Surrogate-model predictions

compound, case, method, "pair binding energy ((Be_Al-Zr_Al)²⁻ formed from Be_Al¹⁻ + Zr_Al¹⁻, energy cost of separating the pair) [eV]"
corundum (Al2O3), defect pair of a Be dopant on an Al site and a Zr dopant on an Al site, ML-estimated hybrid DFT (HSE06), -0.04